About these data: all values are estimated by a machine-learned model of the named method and are neither calculated nor measured. Some random noise has been added.

Estimated binding energy (positive if bound) for neutral pair from neutral constituents for a vacancy of Te next to F on Te's site in ZnTe (F-43m) (estimated hybrid DFT (HSE06)): about 0.3 eV.
Applied to an Ag substitutional on Ga paired with a Sr substitutional on Ga (Ag<sub>Ga</sub>–Sr<sub>Ga</sub>) in InGaZnO<sub>4</sub> (No. 10, alloy in an ordered configuration), estimated hybrid DFT (HSE06) gives the E<sub>b</sub> (> 0 is attractive) for neutral pair from neutral constituents as 0.7 eV.
Within estimated hybrid DFT (HSE06), the pairing energy for neutral pair from neutral constituents (energy released on pairing) for the carbon–nitrogen complex (C_O–N_O) in O4SiZr (I41/amd, No. 141) comes to 1.1 eV.
Property: binding energy (positive if they attract) (between neutral defects); system: a Bi_C-O_i pair in 4H-SiC (P63mc); estimated hybrid DFT (HSE06) value: about 1.6 eV.
In this work, the binding energy (positive if they attract) (between neutral defects) for the H-H pair (H$_\text{O}$–H$_\text{i}$) in o-hafnium dioxide (Pca2$_{1}$, no. 29) at the estimated hybrid DFT (HSE06) level is about 2.4 eV.
Turning to an As dopant on a Se site neighboring the Zn vacancy in cubic ZnSe, the estimated hybrid DFT (HSE06) binding energy of the complex (positive means attraction) for neutral pair from neutral constituents amounts to about 0.6 eV.
The estimated hybrid DFT (HSE06) result for the binding energy (energy cost of separating the pair) for neutral defects of Vac_Ca-Co_i in cubic CaF2 is about 10.0 eV.
For the binding energy (positive if they attract) (between neutral defects) for the vacancy-Ga pair (V$_{\mathrm{O}}$–Ga$_{\mathrm{Zr}}$) in tetragonal zirconium silicate (#141), the estimated hybrid DFT (HSE06) value is 3.96 eV.
Method: estimated hybrid DFT (HSE06); property: pair binding strength (energy by which the neutral pair lies below its separate neutral constituents); structure: a defect pair in 1L-MoSe2 with Sb at a site normally held by Mo next to Ge at a site normally held by Mo; value: 0.4 eV.
As for Pt on Zn's site next to interstitial Ni in ZnTe (F-43m), the complex binding energy for neutral pair from neutral constituents (> 0 is attractive) with estimated hybrid DFT (HSE06) comes out at 1.2 eV.
Within estimated hybrid DFT (HSE06), the E$_{bind}$ for neutral defects (energy cost of separating the pair) for interstitial O next to interstitial Zr in zinc-blende AlAs (F-43m) comes to about 1.8 eV.
